Predictions of a model fitted to DFT for known or invented materials

Calculations on KCuO2 (Cmcm) with ML-r²SCAN+SOC yield a r2SCAN band gap with spin-orbit coupling of 1.34 eV.
Calculations on Rb3Cd2SnF9 (P-3m1) with ML-r²SCAN+SOC yield a r2SCAN band gap with spin-orbit coupling of 2.72 eV.
Calculations on TbSeIO3 (Pnma) with ML-r²SCAN+SOC (remark: 4f levels left out) yield a r2SCAN band gap with spin-orbit coupling of 3.71 eV.
With ML-r²SCAN+SOC, we obtain for SrIn4Te4PtSe5 (P1) a r2SCAN band gap with spin-orbit coupling of 1.01 eV.
Calculations on gallium orthovanadate (P21/c) with ML-r²SCAN+SOC yield a r2SCAN band gap with spin-orbit coupling of 3.21 eV.
With ML-r²SCAN+SOC, we obtain for LiGdP2O7 (P21) a r2SCAN band gap with spin-orbit coupling of 4.74 eV.
With ML-r²SCAN+SOC, we obtain for C2H8Br3CdN (P21/c) a r2SCAN band gap with spin-orbit coupling of 3.95 eV.
With ML-r²SCAN+SOC, we obtain for MgBeGeO4 (Pnma) a r2SCAN band gap with spin-orbit coupling of 4.78 eV.
Calculations on Tl3In8Ga2Sb10P11 (Imm2) with ML-r²SCAN+SOC yield a r2SCAN band gap with spin-orbit coupling of 0.18 eV.
Calculations on Ho2CI2 (P-3m1) with ML-r²SCAN+SOC (remark: 4f levels left out) yield a r2SCAN band gap with spin-orbit coupling of 0.54 eV.
With ML-r²SCAN+SOC, we obtain for RaZrO3 (C2/c) a r2SCAN band gap with spin-orbit coupling of 4.04 eV.
Calculations on Rb5ClF4 (C2/m) with ML-r²SCAN+SOC yield a r2SCAN band gap with spin-orbit coupling of 5.69 eV.